Estimated by a model fitted to DFT

Task: estimate the ML-r2SCAN+rVV10 result for Fm-3m RbCl(100) on R-3m KErTe2(10-14).
Answer: ideal work of separation 0.47 J/m^2

Task: estimate the ML-r2SCAN+rVV10 result for Al(111)/MoSi-ended Mo3Si(001) (remark: this method has passed no lab check, and failed one on pairs that react).
Answer: ideal work of separation 3.16 J/m^2

Q: What does ML-r2SCAN+rVV10 give for orthorhombic Hf3AlN(021)/hexagonal NbN(10-10)?
A: The ideal work of separation is 3.95 J/m^2.

Q: What does ML-r2SCAN+rVV10 give for tetragonal Mo2N(101)/rhombohedral RbYS2(10-14) (remark: this method failed a lab check: work of separation)?
A: The ideal work of separation is 1.75 J/m^2.

Task: estimate the ML-r2SCAN+rVV10 result for P6/mmm LaZn5(11-21) on P-1 Ca2V2O7(001) (remark: this method failed a lab check: work of separation).
Answer: ideal work of separation 1.28 J/m^2

Q: What does ML-r2SCAN+rVV10 give for orthorhombic CaAg(111)/cubic SmRh(100)?
A: The ideal work of separation is 2.47 J/m^2.

Q: What does ML-r2SCAN+rVV10 give for rhombohedral NaInSe2(11-20)/cubic ScN(100)?
A: The ideal work of separation is 0.52 J/m^2.

Q: What does ML-r2SCAN+rVV10 give for P4/mmm MnPd(110) on C2 BaTi2O5(10-1) (remark: this method failed a lab check: work of separation)?
A: The ideal work of separation is 1.42 J/m^2.